compound  space group  case  theory  remark  result
Mo2N5Y(111) surface  Pnc2  from the bulk band edges  ML-HSE06  -  ionization energy 5.67 eV
B4Hf3O12  I-43d  -  ML-HSE06  -  estimated E_g 6.68 eV
cadmium (0001)/monolayer bismuth telluride contact  -  -  ML-r²SCAN+rVV10 with HSE06 band edges  this method failed a lab check  electron barrier height -0.80 eV
monolayer HfSe2 on Cr(110)  -  -  ML-r²SCAN+rVV10 with HSE06 band edges  this method failed a lab check  electron barrier height 0.30 eV
CoScSn4  I4/mcm  Co–Sn antisite pair, charge: 0  ML-r2SCAN  -  total energy change on exchanging the positions of two nearby atoms 2.22 eV
InKO2  Pbca  -  ML-PBEsol  -  bulk modulus K 49.2 GPa
rhombohedral lanthanum aluminate (10-14) on c-BN (110)  -  -  ML-r²SCAN+rVV10 with HSE06 band edges  -  valence band discontinuity ΔE_v (positive if higher in LaAlO3) -2.04 eV
Ba2F6Mg(116) surface  I4/mmm  from the bulk band edges  ML-r2SCAN  -  ionization energy 8.44 eV
iridium  Fm-3m  dilute limit of Ga doping  ML-r2SCAN  -  impurity solution energy relative to its pure element -0.46 eV
Ga2AsP (110) contacted by ScPd  -  -  ML-r²SCAN with HSE06 band edges  this method failed a lab check  electron barrier height 0.88 eV
amorphous Si0.44Sc0.36Al0.2O1.72  -  -  ML-HSE06  a learned potential made the glass  estimated band gap E_g including band-tail states 5.56 eV
La4Sb2O9  P1  -  ML-r2SCAN  -  estimated E_g 2.94 eV
RbTe2Tl(110) surface  I4/mcm  -  ML-r2SCAN  -  specific surface energy 0.20 J m-2
Au4In3SbSn2(10-13) surface  P3m1  -  an ML model of the study of adsorption in HSE06+D4 (starting from r²SCAN's structures)  -  energy change on hydrogen adsorption using the HSE06 hybrid functional with Grimme's D4 dispersion 0.06 eV
amorphous SiO2/HfO2 interface modified by an oxide layer of 75 at.% Ag and 25 at.% Ga on a cation basis  -  -  ML-r2SCAN  a learned potential made the glass; this method failed a lab check; the HfO2 is largely crystalline  change in threshold voltage -0.795 V
amorphous Si0.53B0.23Nb0.24O2  -  -  ML-r²SCAN with HSE06's shift  a learned potential made the glass; this method failed a lab check  estimated E_Tauc 4.86 eV